* AcTi₄Al₃Sn₅B₆(100) surface (space group P-43m): ML-DFT-r2SCAN surface energy 1.0 J/m2
* Cd₂SnSiP₄ (space group I-42m): ML-r²SCAN+rVV10 (remark: without LO-TO splitting) highest zone-center phonon frequency 462 cm-1
* glassy In₂O₃–Al₂O₃–Ga₂O₃ (73 mol% In₂O₃, 15 mol% Al₂O₃, 12 mol% Ga₂O₃): ML-r²SCAN+rVV10 (remark: a learned potential made the glass) Young's modulus 112 GPa
* amorphous Sn49In41Ga10 oxide: ML-r²SCAN+rVV10 (remark: a learned potential made the glass) formation energy -1.8 eV/atom
* germanium/CdMgS (Cd content 18.75%) heterojunction, (110) orientation, at the in-plane lattice constant of ZnSe: ML-HSE06+SOC (remark: this method failed a lab check) hole barrier from the first layer into the second 2.5 eV
* TlLuSe₂(0001) surface (space group R-3m), from the bulk band edges: ML-DFT-HSE06 ionization energy 3.6 eV
* Mg₄Mn₂Sb₈Se₉S₉ (space group P2₁), at 300 K: ML-r²SCAN+rVV10 isotopically pure lattice thermal conductivity 1.1 W/(m K)
* Y₈Te₈ClF₇ (space group I4/m): ML-DFT-r2SCAN static dielectric constant 19
* Ti (space group P6/mmm), dilute Mo solute: ML-DFT-r2SCAN heat of solution from its element 0.5 eV
* P212121 GeF2(100) on Fm-3m ZrO2(110): ML-r²SCAN+rVV10 (remark: this method failed a lab check) work of separation 1.3 J/m²
* SnTa₂O₇ (space group Pnna): ML-r²SCAN+rVV10 predicted band gap 3.3 eV
* Ga₂O₃ (space group C2/m), Mg-on-Ga substitution (Mg_Ga): ML-DD-RSH-CAM (remark: further charges may be stable) transition level above valence band (0/-1) 2.0 eV
* Er(OH)₂Cl (space group P2₁/m), at 300 K: ML-DFT-r2SCAN isotopically pure lattice thermal conductivity 5 W/(m K)
* bilayer Ti₂CS₂ in the 1T phase: ML-r²SCAN+rVV10 (remark: this method failed a lab check) work of separation 0.37 J/m²
* cubic ruthenium aluminide (100)/cubic cobalt chromite (100) stack: ML-r²SCAN+rVV10 with HSE06 band edges (remark: this method failed a lab check) electron barrier 2.0 eV
* Cu₃P₄S₃Br₃ (space group Pnma), O-on-Br substitution (O_Br): ML-DFT-HSE06 (remark: further charges may be stable) transition level above valence band (0/-1) 1.2 eV